Rough figures, taken from calculations and perturbed at random

zinc-blende InP, complex of substitutional Zn on the In sublattice and Zn substituting for In by approximate HSE06 (remark: the host may rearrange around Zn_In–Zn_In(0)) -> E_B (neutral) 0.07 eV
Hf0.5Zr0.5O2 in hafnia's polar orthorhombic form, with Hf and Zr in alternate (001) planes, 1NN complex of Ga on the Hf sublattice with Ga on the Hf sublattice by approximate HSE06 (remark: the host may rearrange around Ga_Hf–Ga_Hf(+1); a lower state of Ga_Hf–Ga_Hf(+1) may be missing; the host may rearrange around Ga_Hf(+1)) -> binding energy associated with Ga_Hf(0) + Ga_Hf(+1) → Ga_Hf–Ga_Hf(+1) 1.93 eV
rock-salt MgO, complex of B substituting for Mg and a missing O atom by approximate HSE06 (remark: B_Mg–v_O can rearrange into a lower defect) -> binding energy (positive if they attract) (Fermi level at mid-gap) 0.32 eV
monoclinic HfO2, Y-on-Hf substitution adjacent to the Ti-on-Hf substitution by approximate HSE06 (remark: the host may rearrange around Ti_Hf–Y_Hf(+1)) -> defect-pair binding energy for Ti_Hf(+1) + Y_Hf(0) → Ti_Hf–Y_Hf(+1) 0.49 eV